| Compound | Symmetry | Method | Remark | Result |
|---|---|---|---|---|
| YMg2SrAu4 | No. 123 | ML-DFT-r2SCAN | - | imaginary dielectric function ε2 (interband only) at 1 eV 21.0 |
| non-crystalline silicon yttrium oxide (Y/(Si+Y) = 0.21) | - | ML-r2SCAN+rVV10 | a learned potential made the glass | bond length averaged over all bonds 1.814 angstrom |
| Rb2UO4 | I4/mmm | ML-DFT-r2SCAN | - | mean energy of the longitudinal polar phonons 54.9 meV |
| ScPt2Zn | No. 225 | ML-DFT-r2SCAN | - | equivalent Debye temperature for the first phonon frequency moment 258 K |
| BeMnGa4S8 | No. 8 | ML-DFT-r2SCAN | - | F_vib(100 K) 43.6 meV per atom |
| Na3Nb3O6(BO3)2 | P-62m | ML-r2SCAN+SOC | - | r2SCAN Eg w/ SOC 2.79 eV |
| YGaI4 | No. 12 | ML-DFT-r2SCAN | - | r2SCAN gap without SOC 1.23 eV |
| YRh4GaAl2 | No. 107 | ML-DFT-r2SCAN | - | imaginary dielectric function ε2 (interband only) at 1 eV 27.5 |